Calculated results with some random noise added

ferroelectric orthorhombic HfO2, Sr on the Hf site paired with Ta substituting for Hf / approximate HSE06 / neutral complex dissociation energy 3.89 eV
wurtzite AlN, single Ge atom replacing Al adjacent to the Zr_Al substitutional defect / approximate HSE06 / reaction energy gain for Ge_Al(+1) + Zr_Al(+1) → Ge_Al–Zr_Al(+2) -0.32 eV
rock-salt MgO, Pt_i with charge 0 / approximate HSE06 / diffusion barrier (in all three dimensions) 0.79 eV
HfZrO4 (Pc), Sc substituting for Hf with Ti at a site normally held by Hf as its nearest neighbour, an ordered alloy / approximate HSE06 (remark: the host may rearrange around Sc_Hf–Ti_Hf(+1)) / +1/0 transition level relative to the CBM (downward) 4.7 eV
4H-SiC, Si on C's site next to Ti on Si's site / approximate HSE06 / fixed-charge binding energy for Si_C(0) + Ti_Si(-1) → Si_C–Ti_Si(-1) 0.73 eV
bixbyite Y2O3, Si on Y's site / approximate HSE06 (remark: some electrons of Si_Y(-2) may be the host's own) / E_C − ε(-1/-2) 0.32 eV
cubic InP (F-43m), O on P's site next to Si on In's site / approximate HSE06 / transition level above valence band (+2/0) 0.47 eV
monoclinic ZrO2 (P21/c), N on O's site next to Si on Zr's site / approximate HSE06 / E(+3/+2) − E_VBM 2.31 eV
zinc-blende SiGe, P on the Si sublattice as a nearest neighbour of H at an interstitial site, an ordered alloy / approximate HSE06 (remark: P_Si(+1) can rearrange into a lower defect) / binding energy (positive if they attract) (between neutral defects) 1.6 eV
sapphire (Al2O3), substitutional Y on the Al sublattice beside Ga substituting for Al / approximate HSE06 / binding energy in the neutral charge state 0.02 eV
alpha-GaN, nitrogen atom at an interstitial site / approximate HSE06 / transition level above valence band (+3/+2) -0.11 eV
rhombohedral LiTaO3, P on interstitial sites [+5] / approximate r2SCAN (remark: In r2SCAN a form with the displaced host atom further from the guest, or the host further rearranged, lies up to 1.1 eV below the lowest compact form; The lowest form's or the saddle's largest moves, in the smaller cell and then in HSE06, add up to over 0.8 Å, so HSE06's value is less sure) / migration enthalpy (in all three dimensions) 2.63 eV
hexagonal La2O3, nearest-neighbor pair of a H atom at an interstitial site and a vacant O site / approximate HSE06 (remark: the atom fills the vacancy) / transition level below conduction band (+3/+1) 2.96 eV
zinc-blende BN, vacancy on the B sublattice adjacent to C substituting for N / approximate HSE06 (remark: C_N–v_B(-3) may not be converged; C_N–v_B can rearrange into a lower defect) / transition level above valence band (-2/-3) 4.29 eV
crystalline InGaZnO4, with Ga and Zn ordered in rows, Sn at a site normally held by In next to the Si-on-Ga substitution / approximate HSE06 / pair binding energy for a Fermi level at the valence band's top -0.24 eV
wurtzite ZnO, N occupying one O site paired with the Li_i defect at nearest-neighbour distance / approximate HSE06 / transition level for +1/0 relative to the VBM 1.34 eV
cubic GaAs, Se_As substitutional defect and the H_i defect side by side / approximate HSE06 / binding energy (positive if they attract) (Fermi level at the valence band's top) -0.53 eV
Ru (P63/mmc), Ta migration by the vacancy mechanism, hcp, on Ru's site, paired with a vacancy of Ru / approximate r2SCAN / diffusion barrier (in all three dimensions) 2.22 eV
rhombohedral LaAlO3 (R-3c), Ca on La's site next to N on O's site / approximate HSE06 / transition level above valence band (+4/+3) 0.13 eV
β-Si3N4, Ti occupying one Si site and the P_Si substitutional defect on neighbouring sites / approximate HSE06 (remark: some electrons of P_Si–Ti_Si(-3) may be the host's own) / reaction energy gain for P_Si(-2) + Ti_Si(-1) → P_Si–Ti_Si(-3) -0.41 eV
rutile SnO2 (P42/mnm), vacant tin site next to interstitial hydrogen / approximate HSE06 (remark: v_Sn–H_i can rearrange into a lower defect) / (-2/-3) level measured from the valence band maximum 2.02 eV
alpha-quartz SiO2 (P3221), Cu interstitial beside C on the O site / approximate HSE06 / binding energy (attraction positive) for C_O(-1) + Cu_i(+1) → C_O–Cu_i(0) 3.18 eV
bixbyite Sc2O3, +4 state of the Hf interstitial / approximate r2SCAN (remark: In r2SCAN another form that isn't compact lies up to 0.1 eV below the one that the barrier counts from) / long-range migration barrier (in all three dimensions) 3.03 eV
SrTiO3 (I4/mcm), interstitially diffusing Li, q = +1, tetragonal / approximate r2SCAN / migration barrier (in all three dimensions) 0.85 eV
anatase TiO2, Nb substituting for Ti immediately neighbouring the V_O defect / approximate HSE06 / binding energy evaluated at the conduction band's bottom -0.39 eV
ZnS, interstitial H atoms, q = -1, zinc-blende / approximate r2SCAN / migration barrier (in all three dimensions) 0.71 eV
cubic CaF2, vacant Ca site with the V_F defect as its nearest neighbour / approximate HSE06 / ε(0/-1) above the valence band maximum 1.65 eV
rhombohedral YOF, Mg on Y moving with a neighbouring V_Y in charge state -4 / approximate HSE06 (remark: 1 of the search's elastic bands or relaxations gave no result, which could hide a lower path; The guest and the vacancy have formal charges of one sign, so they may repel, and be kept together only by the definition) / rate-limiting migration barrier (within the (0 0 1) plane) 2.81 eV
alpha-SnO (P4/nmm), substitutional K on the Sn site in the first coordination shell of a single Sn vacancy / approximate HSE06 / neutral complex dissociation energy 0.01 eV
zinc-blende GaP (F-43m), complex of the Si-on-Ga substitution and N occupying one P site at nearest-neighbour separation / approximate HSE06 / binding energy (positive if they attract) (N_P(0) + Si_Ga(+1) + e⁻ → N_P–Si_Ga(0)) 0.06 eV
monoclinic Ga2O3, nearest-neighbour pair of one Ge atom in place of a host Ga atom and N on the O sublattice / approximate HSE06 (remark: Ge_Ga–N_O(+5) is lower with its parts further apart; Ge_Ga–N_O(+5) may not be converged) / energy released by the reaction Ge_Ga(+1) + N_O(+4) → Ge_Ga–N_O(+5) -1.82 eV
diamond cubic Si (Fd-3m), Zn in place of one Si atom / approximate HSE06 (remark: at or just beyond a band edge in HSE06) / transition level above valence band (+1/0) -0.01 eV